A fitted model's guesses for real and hypothetical materials.

1. interface between Sc3CoC4 and β-Ga2O3(-201): ML-r2SCAN with HSE06 band edges (remark: this method failed a lab check) electron barrier -0.32 eV
2. interface between Nb6C5 and ZnO(000-1): ML-r2SCAN with HSE06 band edges (remark: this method failed a lab check) electron barrier 0.12 eV
3. interface between Hf3Rh5 and β-Ga2O3(001): ML-r2SCAN with HSE06 band edges (remark: this method failed a lab check) electron barrier 0.09 eV
4. Yb3Ge5 on β-Ga2O3(100): ML-r2SCAN with HSE06 band edges (remark: this method failed a lab check) electron barrier 0.15 eV
5. interface between Ta2B and Ge(111): ML-r2SCAN with HSE06 band edges (remark: this method failed a lab check) electron barrier 0.56 eV
6. Sm on ZnO(0001): ML-r2SCAN with HSE06 band edges (remark: this method failed a lab check; 4f levels left out) electron barrier 0.01 eV
7. interface between RuGa and β-Ga2O3(001): ML-r2SCAN with HSE06 band edges (remark: this method failed a lab check) electron barrier 0.85 eV
8. interface between Be5Au and GaN(10-10): ML-r2SCAN with HSE06 band edges (remark: this method failed a lab check) electron barrier 0.74 eV
9. interface between ZrIr3 and ZnO(0001): ML-r2SCAN with HSE06 band edges (remark: this method failed a lab check) electron barrier -0.66 eV
10. interface between Ni4B3 and α-Ga2O3(0001): ML-r2SCAN with HSE06 band edges (remark: this method failed a lab check) electron barrier 0.66 eV
11. interface between PtTe2 and InGaAs2(001): ML-r2SCAN with HSE06 band edges (remark: this method failed a lab check) electron barrier 0.12 eV
12. interface between Be2Fe and GaP(001): ML-r2SCAN with HSE06 band edges (remark: this method failed a lab check) electron barrier 1.09 eV
13. interface between La2Sn5 and GaN(000-1): ML-r2SCAN with HSE06 band edges (remark: this method failed a lab check) electron barrier 1.23 eV
14. interface between Rh2P and Ge(110): ML-r2SCAN with HSE06 band edges (remark: this method failed a lab check) electron barrier 0.51 eV
15. interface between RhO2 and CdSe(0001): ML-r2SCAN with HSE06 band edges (remark: this method failed a lab check) electron barrier 0.47 eV
16. PdCu3 on SiGe(110): ML-r2SCAN with HSE06 band edges (remark: this method failed a lab check) electron barrier 0.70 eV
17. NbAl3 on AlN(000-1): ML-r2SCAN with HSE06 band edges (remark: this method failed a lab check) electron barrier 1.71 eV
18. interface between NiSi and 4H-SiC(0001): ML-r2SCAN with HSE06 band edges (remark: this method failed a lab check) electron barrier 1.47 eV
19. WSi2 on ZnO(0001): ML-r2SCAN with HSE06 band edges (remark: this method failed a lab check) electron barrier -0.57 eV
20. ScCo on Si(001), with segregated Mo: ML-r2SCAN with HSE06 band edges (remark: this method failed a lab check) electron barrier 0.22 eV
21. interface between Ti2Cu3 and Ge(111): ML-r2SCAN with HSE06 band edges (remark: this method failed a lab check) electron barrier 0.48 eV
22. interface between YGa and CdSe(000-1): ML-r2SCAN with HSE06 band edges (remark: this method failed a lab check) electron barrier -0.19 eV
23. interface between ScRu and F-terminated diamond(111): ML-r2SCAN with HSE06 band edges (remark: this method failed a lab check) electron barrier 0.92 eV
24. V3Pd on ZnO(000-1): ML-r2SCAN with HSE06 band edges (remark: this method failed a lab check) electron barrier 0.19 eV
25. ErZn12 on Si(001), with segregated N: ML-r2SCAN with HSE06 band edges (remark: this method failed a lab check; 4f levels left out) electron barrier 0.37 eV
26. interface between ScGe and GaN(10-10): ML-r2SCAN with HSE06 band edges (remark: this method failed a lab check) electron barrier 0.88 eV
27. Ag3Sb on Ge(111): ML-r2SCAN with HSE06 band edges (remark: this method failed a lab check) electron barrier 0.64 eV
28. interface between HfRh and GaN(0001): ML-r2SCAN with HSE06 band edges (remark: this method failed a lab check) electron barrier 0.67 eV
29. Y2In on AlAs(001): ML-r2SCAN with HSE06 band edges (remark: this method failed a lab check) electron barrier 0.38 eV
30. interface between HfNi2Si2 and ZnO(10-10): ML-r2SCAN with HSE06 band edges (remark: this method failed a lab check) electron barrier -0.31 eV
31. interface between Ta2Se and 4H-SiC(0001): ML-r2SCAN with HSE06 band edges (remark: this method failed a lab check) electron barrier 0.76 eV
32. interface between YAu and diamond(110): ML-r2SCAN with HSE06 band edges (remark: this method failed a lab check) electron barrier 4.28 eV